Estimates, from a fitted model

# ML-estimated elastic constant C44 [gigapascals]; ML-estimated total thermal conductivity [W/mK]; ML-estimated volume per atom [Å³]
Ca₃TiTe₂Pd₉O₂₀: 51, 2.8, 12.06
PrSi3 (Pm-3m): 55, 22, 18.63
Al₀.₈Co₆.₃₂W₀.₇₉₂Be₀.₀₈₈ (Pm-3m): 162, 21, 11.54
LuNi3.96Pt0.04: 70, 30, 13.55
Sc₀.₆Er₀.₄: 28.8, 11, 27.2
KCsCl₂: 5.3, 1.4, 34.9
YWO4: 61, 5.1, 12.45
Nb1.5Co1.5: 81, 16, 14.12
Mn₁.₈₉Ga₂.₁₁: 65, 17, 14.21
Si₅H₂ (P6₃/mmc): 21.7, 13, 18.08
Tb₂Zr₂O₇: 92, 2.0, 13.25
Ni0.99Au0.01 (Fm-3m): 126, 160, 10.98
Cs₀.₉₉Rb₀.₀₁CaF₃: 24.4, 2.2, 18.61
CrCo0.99I0.01Ni (Fm-3m): 143, 25, 11.47
tin tetrachloride (SnCl₄): 4.25, 1.3, 31.7
Ca₃Ho₃Pd₂: 17.3, 19, 29.0
cesium hexabromoselenate (Cs₂SeBr₆) (Fm-3m): 8.6, 0.50, 34.1
Fe₂.₉₇Ru₀.₀₁O₄: 68, 6.3, 10.11
W3Sn: 103, 32, 16.46
Ga₀.₂₄Rh₀.₇₆: 120, 20, 13.87
MoZrGa: 81, 14, 17.55
SbTe₆Mo₃: 26.1, 3.8, 25.7
ZrAl12: 47.7, 37, 17.30
Zr2TiMo4O18: 32.8, 2.9, 16.40
Cu₄Si: 68, 47, 11.92
CsNaBr₂: 5.9, 0.72, 35.4
SnFe(PbO₃)₂: 60, 2.5, 13.07
CaKF₃: 20.5, 4.4, 16.75
GdNbV: 21.2, 11, 20.9
Ag₀.₉₁Au₀.₀₉: 48.1, 300, 17.01
cobalt(III) oxide (Co₂O₃): 132, 17, 8.95
HoFe₂Pt₂C (I4/mmm): 53, 6.5, 14.33